Surrogate-model predictions

Crystal  Functional  Remark  Result
cubic potassium magnesium fluoride (100)/monoclinic Ga₄GeO₈(201̄) junction  ML-predicted r2SCAN+rVV10  -  work of interfacial separation 0.37 J m⁻²
orthorhombic ruthenium diarsenide (101)/cubic Na₃OCl(100) junction  ML-predicted r2SCAN+rVV10  -  work of interfacial separation 1.34 J m⁻²
tetragonal Ta₃B₂(111)/tetragonal krypton difluoride (112) junction  ML-predicted r2SCAN+rVV10  this method failed a lab check: work of separation  work of interfacial separation 6.61 J m⁻²
Pnma Co2Si(001) on P6/mmm MgB2(10-11)  ML-predicted r2SCAN+rVV10  -  work of interfacial separation 3.45 J m⁻²
hexagonal osmium(101̄0)/tetragonal CoPt(101) junction  ML-predicted r2SCAN+rVV10  -  work of interfacial separation 4.41 J m⁻²
P-6m2 WC(11-20) on Pm-3m Ti3AlN(111)  ML-predicted r2SCAN+rVV10  -  work of interfacial separation 6.02 J m⁻²
hexagonal magnesium diboride (101̄0)/orthorhombic Ag₃Sn(001) junction  ML-predicted r2SCAN+rVV10  -  work of interfacial separation 1.71 J m⁻²
cubic HoTl(111)/cubic ruthenium ditelluride (111) junction  ML-predicted r2SCAN+rVV10  this method failed a lab check: work of separation  work of interfacial separation 2.62 J m⁻²
lanthanum(111) deposited on zinc metatitanate (0001)  ML-predicted r2SCAN+rVV10  this method failed a lab check: a work of adhesion's change between two substrates  work of separation (WoS) 2.21 J m⁻²
Be(0001) on TaB(111) (CrB structure)  ML-predicted r2SCAN+rVV10  this method has passed no lab check, and failed one on pairs that react  work of separation (WoS) 3.66 J m⁻²
tetragonal Mo₅Ge₃(110)/orthorhombic germanium selenide (100) junction  ML-predicted r2SCAN+rVV10  this method failed a lab check: work of separation  work of interfacial separation 1.95 J m⁻²
cubic copper(111)/orthorhombic bismuth tantalate (110) junction  ML-predicted r2SCAN+rVV10  this method failed a lab check: work of separation  work of interfacial separation 1.21 J m⁻²
tetragonal protactinium(101)/orthorhombic AuSn₄(001) junction  ML-predicted r2SCAN+rVV10  -  work of interfacial separation 2.49 J m⁻²
orthorhombic zirconium digermanide (001)/orthorhombic zinc monoarsenide (010) junction  ML-predicted r2SCAN+rVV10  this method failed a lab check: work of separation  work of interfacial separation 1.33 J m⁻²
monoclinic Ni₃Sn₄(100)/tetragonal TaRu(101) junction  ML-predicted r2SCAN+rVV10  -  work of interfacial separation 3.34 J m⁻²
tetragonal FeNi(100)/cubic cadmium sulfide (100) junction  ML-predicted r2SCAN+rVV10  this method failed a lab check: work of separation  work of interfacial separation 2.01 J m⁻²
Pm-3m HoTl(111) on Fd-3m ZrMo2(111)  ML-predicted r2SCAN+rVV10  -  work of interfacial separation 3.77 J m⁻²
tetragonal tantalum phosphide (001)/cubic Mo₃Ge(100) junction  ML-predicted r2SCAN+rVV10  -  work of interfacial separation 4.86 J m⁻²
tetragonal dimolybdenum boride (101)/tetragonal molybdenum dioxide (101) junction  ML-predicted r2SCAN+rVV10  -  work of interfacial separation 3.49 J m⁻²
Cmcm TiSi2(010) on I-4 BPO4(100)  ML-predicted r2SCAN+rVV10  this method failed a lab check: work of separation  work of interfacial separation 0.83 J m⁻²
cubic silver(100)/orthorhombic Cu₃Al(100) junction  ML-predicted r2SCAN+rVV10  -  work of interfacial separation 2.42 J m⁻²
cubic ZrRu(100)/cubic PaIr₃(100) junction  ML-predicted r2SCAN+rVV10  -  work of interfacial separation 5.67 J m⁻²
rhombohedral molybdenum diboride (101̄4)/orthorhombic gallium(100) junction  ML-predicted r2SCAN+rVV10  -  work of interfacial separation 2.15 J m⁻²
trigonal Cs₂PtC₂(112̄0)/rhombohedral alumina(011̄2) junction  ML-predicted r2SCAN+rVV10  -  work of interfacial separation 0.83 J m⁻²